Output of a DFT surrogate for real and hypothetical materials:

With ML-r2SCAN+rVV10, we obtain for Sc₂Au₄Al₃ (space group Cmce) a shear elastic modulus of 42.2 GPa.